# Estimates from a network trained on simulations for real and hypothetical materials (not first-principles results)

ML-r2SCAN gives UPdSi2 in Cmcm, no. 63 an estimated band gap of 0.0 eV.
ML-HSE06 predicts that Mn(Th) in Rb4ThMo4O16 in C2/c, no. 15 (remark: further charges may be stable) has a transition level above valence band (+1/0) of 0.7 eV.
ML-r²SCAN+rVV10 predicts that Ba2RuN18H18Cl6 in P-1, no. 2 has a shear modulus of 12 GPa.
ML-r²SCAN+rVV10 predicts that the (01-18) Ni4O surface in R-3m, no. 166 has a surface energy of 1.9 J/m².
ML-r²SCAN+rVV10 predicts that Cr3SbTe3As2BrCl2 in P2_12_12_1, no. 19 has an electron effective mass of 0.9 electron masses.
ML-HSE06 predicts that the (0001) FePtF6 surface in R-3, no. 148 (from the bulk band edges) has an ionization energy of 8.9 eV.
ML-r²SCAN+rVV10 gives P6/mmm TaB2(0001) on Pnma GdScO3(001), fit 2 (remark: this method failed a lab check) a work of separation of 2.5 J/m².
ML-r2SCAN predicts that Zr2PtNiAl4 in Amm2, no. 38 has a bulk modulus of 145 GPa.
ML-HSE06 predicts that V(As) in SrCuAsSe3 in P2_1/m, no. 11 (remark: further charges may be stable) has a transition level above valence band (0/-1) of 0.1 eV.
ML-r2SCAN gives YbPt2Si in Pnma, no. 62 an estimated band gap of 0.0 eV.
ML-r²SCAN with HSE06 band edges gives H(i) in ordered Ga0.25Al0.75N in Pmn2_1, no. 31 (growth conditions most conducive to defect formation) (remark: further charges may be stable) a formation energy with Fermi level in mid gap of 2.3 eV.
ML-r²SCAN+rVV10 with HSE06 band edges predicts that the orthorhombic GeSe(100)/rhombohedral KSmS2(0001) heterojunction (remark: 4f levels left out) has a valence offset (film less substrate) of -0.9 eV.